Estimates from a network trained on simulations for known or invented materials:

* Ge2Rh9Sn in P4/mmm: ML-r2SCAN meta-GGA wavelength of the reflectance dip 599 nm
* Pb2(SeO3)Cl2 in P4/mbm: ML-r2SCAN shifted to the HSE06 gap absorption coefficient at 589 nm from direct transitions 0.0 per μm
* Rb3Li4Mg3Be2H17 in C2/m: ML-HSE06 hybrid DFT αe 31.9 Å³ per formula unit
* Pnma Ru4Si3(001)/P4_2/mbc PdSe(001) junction: ML-r2SCAN+rVV10 shortest nearest-neighbor distance across the interface 2.33 Å
* DyIr3H2 in P6/mmm: ML-r2SCAN meta-GGA Debye temperature (ΘD) 342 K
* Au4Ge3 in I-43d: ML-r2SCAN meta-GGA fraction of incident sunlight absorbed by an opaque specimen 24.5 %
* FeCrSi4 in C2/m: ML-r2SCAN meta-GGA ρλ along the worst axis 73 ×10⁻¹⁶ Ω m²
* ordered MgIn0.8Ga0.2 in P4/mmm: ML-r2SCAN meta-GGA elastic tensor component C11 70 GPa
* SrLaGe4 in F-43m: ML-r2SCAN meta-GGA crystal binding energy relative to isolated atoms 4.04 eV per atom
* YNiGa3 in Pnma: ML-r2SCAN meta-GGA imaginary part of the dielectric function at 633 nm 19.2
* TiBa2Cu3O6 in Fmmm: ML-HSE06 hybrid DFT predicted minimum direct energy gap 2.05 eV
* MgGa2F8 in C2/c: ML-r2SCAN+rVV10 shifted to the HSE06 gap Abbe coefficient 99
* Li4ScAg3RuF14 in C2/m: ML-r2SCAN meta-GGA DOS effective mass m*_DOS (holes) 11.3 m_e
* CuAlSiO4 in I-4: ML-r2SCAN + SOC spin-splitting parameter α of the valence band 0.1507 eV Å
* Al2Rh4Zn3 in Cmce: ML-r2SCAN meta-GGA calculated density 8.93 g/cm^3
* Im-3m Nb(111) on R-3m SnSb2Te4(0001): ML-r2SCAN+rVV10 shortest nearest-neighbor distance across the interface 2.77 Å